ML-r2SCAN gives CuMg₃Si₃ (space group Cmcm, no. 63) a product of resistivity and electron mean free path along the least favourable axis of 53 ×10⁻¹⁶ Ω m².

ML-r2SCAN+rVV10 gives Tl₅TeBi₄ (space group I4/m, no. 87) a product of resistivity and electron mean free path along the least favourable axis of 22.5 ×10⁻¹⁶ Ω m².

ML-r2SCAN predicts that CaLa4Zn5 (space group P4/mmm) has a product of resistivity and electron mean free path along the least favourable axis of 25.4 ×10⁻¹⁶ Ω m².

ML-r2SCAN gives Zn₁₂Au₇La₂ (space group P2/c, no. 13) a product of resistivity and electron mean free path along the least favourable axis of 28.8 ×10⁻¹⁶ Ω m².

ML-r2SCAN predicts that Pd₂BaTe₂ (space group P6/mmm, no. 191) has a product of resistivity and electron mean free path along the least favourable axis of 46.4 ×10⁻¹⁶ Ω m².

ML-r2SCAN+rVV10 gives Cu₃Te₂Se₂ (space group P-6m2, no. 187) a product of resistivity and electron mean free path along the least favourable axis of 24.4 ×10⁻¹⁶ Ω m².

ML-r2SCAN predicts that In₂Ag₅Sr (space group Immm, no. 71) has a product of resistivity and electron mean free path along the least favourable axis of 17.2 ×10⁻¹⁶ Ω m².

ML-r2SCAN gives Y₄CaBa₅ (space group P4/mmm, no. 123) a product of resistivity and electron mean free path along the least favourable axis of 132 ×10⁻¹⁶ Ω m².